* Ba7 Ca7 Ge16 Hg7 Si1 (space group P4/nmm): ML-DFT-r2SCAN estimated band gap 0.00 eV
* ordered Ba₀.₆Sr₀.₄CoF₅ (space group Pmma): ML-r2SCAN+U estimated band gap 2.37 eV
* Al1 Ru2 Zr1 (space group Fm3̄m): ML-DFT-r2SCAN estimated band gap 0.00 eV
* Cs2Si2Se5 (space group Cmcm): ML-DFT-r2SCAN estimated band gap 2.84 eV
* Pu7Cu2O16 (space group Pnma): ML-r2SCAN+U estimated band gap 0.79 eV
* Ba1 Pt1 Ra1 (space group R3̄m): ML-r2SCAN+rVV10 estimated band gap 0.00 eV
* Cu9 Ru4 Te8 Th3 (space group I4̄): ML-r2SCAN+rVV10 estimated band gap 0.37 eV
* Au4 Ba1 Sc2 Zn1 (space group R3̄m): ML-DFT-r2SCAN estimated band gap 0.00 eV
* Mo3 Sc3 Si2 Th5 (space group Cmmm): ML-DFT-r2SCAN estimated band gap 0.00 eV
* As1 Br1 O4 Te1 (space group P4₂/mcm): ML-r2SCAN+rVV10 estimated band gap 2.51 eV
* Cs2InAsTe (space group Pna21): ML-r2SCAN+rVV10 estimated band gap 1.41 eV
* Ba2BeAs2 (space group Ibam): ML-r2SCAN+rVV10 estimated band gap 0.76 eV